Values estimated by a neural network for possibly hypothetical materials (not calculations):

We ran ML-r2SCAN+rVV10 with HSE06 band edges on R-3m PtCoO2(01-12) on P212121 As2O5(101) (remark: this method failed a lab check) and found that its ΦBn is 0.65 eV.